Within ML-hybrid DFT (HSE06), K2HgSe in Fm-3m, no. 225 is found to have an estimated energy gap of 2.37 eV.
Within ML-hybrid DFT (HSE06), MgMnB4Ru5 in Cmmm is found to have an estimated energy gap of 0.00 eV.
MgNb2S4 in Pnnm, no. 58 was studied in ML-hybrid DFT (HSE06), where its estimated energy gap equals 0.99 eV.
Within ML-hybrid DFT (HSE06), ZnSiF6 in I-42d is found to have an estimated energy gap of 8.47 eV.
MgBeZn3Te2Se3 in P-1, no. 2 was studied in ML-hybrid DFT (HSE06), where its estimated energy gap equals 2.76 eV.
Within ML-hybrid DFT (HSE06), Ba2ZnF7 in C2/c, no. 15 is found to have an estimated energy gap of 1.06 eV.
ScCoAl in P-62m, no. 189 was studied in ML-hybrid DFT (HSE06), where its estimated energy gap equals 0.00 eV.
Within ML-hybrid DFT (HSE06), Ce(CO3)(OH)2 in P2_1, no. 4 is found to have an estimated energy gap of 3.03 eV.
Within ML-hybrid DFT (HSE06), Ra16V12O39 in P1, no. 1 is found to have an estimated energy gap of 1.70 eV.
Within ML-hybrid DFT (HSE06), Rb2SrCaBr6 in P2_1/c, no. 14 is found to have an estimated energy gap of 5.90 eV.
Within ML-hybrid DFT (HSE06), Sr2CaGa2P4 in C2/m is found to have an estimated energy gap of 0.73 eV.
Within ML-hybrid DFT (HSE06), Ge4Si5O18 in C2/c is found to have an estimated energy gap of 6.29 eV.
Zn2AuPtSi2 in P-3m1 was studied in ML-hybrid DFT (HSE06), where its estimated energy gap equals 0.00 eV.
LiAgSiS3 in P2_1/c, no. 14 was studied in ML-hybrid DFT (HSE06), where its estimated energy gap equals 3.54 eV.
Within ML-hybrid DFT (HSE06), Ge10H26Cl2N6NiO8 in P-1, no. 2 is found to have an estimated energy gap of 3.52 eV.
NY7As7P6 in R3, no. 146 was studied in ML-hybrid DFT (HSE06), where its estimated energy gap equals 0.00 eV.
C7H6ClNO3S in P2_1/c, no. 14 was studied in ML-hybrid DFT (HSE06), where its estimated energy gap equals 4.43 eV.
Within ML-hybrid DFT (HSE06), K8ScTl21Se16 in P3, no. 143 is found to have an estimated energy gap of 1.39 eV.
MgGa4ON4 in Imm2, no. 44 was studied in ML-hybrid DFT (HSE06), where its estimated energy gap equals 2.99 eV.
Na4Zr3V2B4O17 in Cc, no. 9 was studied in ML-hybrid DFT (HSE06), where its estimated energy gap equals 3.13 eV.
Within ML-hybrid DFT (HSE06), FrFeCr2O8 in P-1, no. 2 is found to have an estimated energy gap of 3.25 eV.
MgZn2Te2S in Cmc21 was studied in ML-G0W0 with spin-orbit coupling, where its estimated energy gap equals 3.10 eV.
Within ML-hybrid DFT (HSE06), Sr2RhH7 in C2/c, no. 15 is found to have an estimated energy gap of 3.74 eV.
K2TiV6O18 in P-3m1 was studied in ML-hybrid DFT (HSE06), where its estimated energy gap equals 3.45 eV.
Within ML-hybrid DFT (HSE06), LiV4Se8 in C2/m, no. 12 is found to have an estimated energy gap of 0.04 eV.
PoP2O7 in Pccn, no. 56 was studied in ML-hybrid DFT (HSE06), where its estimated energy gap equals 4.73 eV.
Within ML-hybrid DFT (HSE06), Ba6Te3SeBr4 in P31m, no. 157 is found to have an estimated energy gap of 3.01 eV.
Within ML-HSE06+D3, In2Ag2Cu2Te3 in I-4m2, no. 119 is found to have an estimated energy gap of 0.08 eV.
Within ML-hybrid DFT (HSE06), Sr2BiCr3O7 in Pmmm, no. 47 is found to have an estimated energy gap of 0.00 eV.
Within ML-hybrid DFT (HSE06), AlIn2As3 in P2_1/m, no. 11 is found to have an estimated energy gap of 1.02 eV.
Al2Ge2O7 in Fd-3m was studied in ML-G0W0 with spin-orbit coupling, where its estimated energy gap equals 5.94 eV.
Within ML-hybrid DFT (HSE06), AlPSe2O2 in P1, no. 1 is found to have an estimated energy gap of 3.09 eV.